Mg1 Ni1 O4 Pb2 in P4/mmm
functional: ML-r2SCAN meta-GGA
atomization energy per atom with SOC: 4.11 eV per atom

Ca3 Fe8 Zr3 in C2/m
functional: ML-r2SCAN meta-GGA
atomization energy per atom with SOC: 4.21 eV per atom

AcOBr in P4/nmm
functional: ML-r2SCAN meta-GGA
atomization energy per atom with SOC: 5.80 eV per atom

Al1 O4 Ru1 in Cmmm
functional: ML-r2SCAN meta-GGA
atomization energy per atom with SOC: 5.50 eV per atom